Values estimated by a neural network (not simulated directly).

With ML-r2SCAN+rVV10, we obtain for the SeO2 bilayer (remark: this method failed a lab check) an interfacial work of separation of 0.340 J/m².

With ML-r2SCAN meta-GGA, we obtain for a crystalline MoTiN2/a-Al2O3 gate stack, with 2 O/nm² at the interface (remark: a learned potential made the glass; this method failed a lab check) an EWF of 4.63 eV.

With ML-DFT (PBEsol), we obtain for tetragonal Mg3Ti6Sn2 in I4/mmm, tetragonal a resistivity ρ at 300 K of 87 micro-ohm cm.

Calculations on the (1 0 2) surface of monoclinic FePtTe2 in P2_1/m, monoclinic with ML-r2SCAN meta-GGA yield a specific surface energy of 0.27 J/m².

With ML-r2SCAN with HSE06 band edges, we obtain for the Mg_P defect in monoclinic MgAl4SiP6 in P2_1, monoclinic (in the growth limit that most favours this defect) (remark: further charges may be stable) an energy of defect formation with the Fermi level at the gap centre of 2.99 eV.

Calculations on cubic Pd5Zn4In in Fm-3m, cubic with ML-r2SCAN meta-GGA yield a shear elastic modulus of 33.1 GPa.

With ML-HSE06 + SOC, we obtain for an AlSb/Al0.9375In0.0625Sb heterostructure, strained to InAs (110) (remark: this method failed a lab check) a ΔE_c (In0.0625Al0.9375Sb relative to AlSb) of -0.03 eV.

With ML-r2SCAN meta-GGA, we obtain for a Mo3Lu/a-Al2O3 gate stack (remark: a learned potential made the glass) a W_sep (unrelaxed) of 2.92 J/m².